# Surrogate-model predictions for possibly hypothetical materials (not calculations)

* HfO2 (space group P21/c), Al on Hf's site: ML-r2SCAN with HSE06 band edges (remark: further charges may be stable) (+1/0) defect level above the top of the valence band 0.7 eV
* CaGa₂O₄ (space group No. 227), vacancy on the oxygen sublattice (V_O): ML-r2SCAN with HSE06 band edges (remark: further charges may be stable) (+1/0) defect level above the top of the valence band 3.4 eV
* B2AsP (space group Pmc21), Te on P's site: ML-r2SCAN+rVV10 with HSE06 band edges (remark: further charges may be stable) (+1/0) defect level above the top of the valence band 1.6 eV
* BaSe₃ (space group No. 113), fluorine at the selenium position (F_Se): ML-hybrid DFT (HSE06) (remark: further charges may be stable) (+1/0) defect level above the top of the valence band 0.4 eV
* AuAsS (space group No. 29), fluorine at the sulfur position (F_S): ML-r2SCAN+rVV10 with HSE06 band edges (remark: further charges may be stable) (+1/0) defect level above the top of the valence band 0.4 eV
* Na₂SnSi₂O₇ (space group No. 2), tin-on-sodium antisite (Sn_Na): ML-hybrid DFT (HSE06) (remark: further charges may be stable) (+1/0) defect level above the top of the valence band 4.5 eV
* K₂Zn₂Al₇P₉ (space group No. 44), vacancy on the aluminum sublattice (V_Al): ML-hybrid DFT (HSE06) (remark: further charges may be stable) (+1/0) defect level above the top of the valence band 0.7 eV
* Zn₂SnO₄ (space group No. 65), fluorine at the oxygen position (F_O): ML-hybrid DFT (HSE06) (remark: further charges may be stable) (+1/0) defect level above the top of the valence band 2.5 eV
* BaAg₂SnSe₄ (space group No. 23), hydrogen in an interstitial position (Hᵢ): ML-r2SCAN+rVV10 with HSE06 band edges (remark: further charges may be stable) (+1/0) defect level above the top of the valence band 0.1 eV
* BeAs₂ (space group No. 15), vacancy on the arsenic sublattice (V_As): ML-r2SCAN with HSE06 band edges (remark: further charges may be stable) (+1/0) defect level above the top of the valence band 0.3 eV
* CaMgGe (space group Pnma), Sm on Ca's site: ML-hybrid DFT (HSE06) (remark: further charges may be stable; 4f levels left out) (+1/0) defect level above the top of the valence band 0.3 eV
* BaPdTeO₆ (space group No. 149), native oxygen interstitial (Oᵢ): ML-r2SCAN with HSE06 band edges (remark: further charges may be stable) (+1/0) defect level above the top of the valence band 1.1 eV